Estimates for ideal, clean interfaces

| crystal | functional | remark | interface separation energy [J/m²] |
|---|---|---|---|
| α2-Ti₃Al (10-10) on top of hexagonal Ni₃N (11-21) | ML-r2SCAN+rVV10 | - | 5.22 |
| kagome CoSn (0001) on top of fluorite-type PtIn₂ (110) | ML-r2SCAN+rVV10 | - | 2.54 |
| Pm-3m LaSn3(110) on R-3m CuInO2(11-20) | ML-r2SCAN+rVV10 | this method failed a lab check: work of separation | 1.76 |
| monoclinic Sr₂B₂O₅ (100) on top of rhombohedral B₆P (01-12) | ML-r2SCAN+rVV10 | - | 1.73 |
| fcc Al (110) on top of cubic BaSnO₃ (110) | ML-r2SCAN+rVV10 | this method failed a lab check: work of separation | 2.37 |
| hexagonal SrAgP (10-14) on top of cubic CsAu (110) | ML-r2SCAN+rVV10 | - | 0.77 |
| C40 TaGe₂ (10-11) on top of rhombohedral KYS₂ (0001) | ML-r2SCAN+rVV10 | this method failed a lab check: work of separation | 0.35 |
| Fm-3m NiSi2(111) on P63/mmc MoSe2(0001) | ML-r2SCAN+rVV10 | this method failed a lab check: work of separation | 0.38 |
| orthorhombic Mo₂C (111) on top of orthorhombic YCuS₂ (100) | ML-r2SCAN+rVV10 | this method failed a lab check: work of separation | 1.86 |
| I4/mmm ZrH2(101) on P21/m TiS3(001) | ML-r2SCAN+rVV10 | this method failed a lab check: work of separation | 2.05 |
| P4/mmm TiAl(101) on Pm-3m MgAg(110) | ML-r2SCAN+rVV10 | - | 2.29 |
| L12 NbRh₃ (111) on top of CsCl-type PrCd (111) | ML-r2SCAN+rVV10 | - | 3.36 |
| cubic LaMg (100) on top of anti-Ruddlesden-Popper Ca₄P₂O (001) | ML-r2SCAN+rVV10 | this method failed a lab check: work of separation | 0.94 |
| hcp Os (10-10) on top of α-Mg₃Sb₂ (10-11) | ML-r2SCAN+rVV10 | this method failed a lab check: work of separation | 2.33 |
| fcc Au (111) on top of cubic LaNi₂ (110) | ML-r2SCAN+rVV10 | - | 3 |
| fluorite-type NiSi₂ (111) on top of SiO₂ (101) [I-42d] | ML-r2SCAN+rVV10 | this method failed a lab check: work of separation | 1.83 |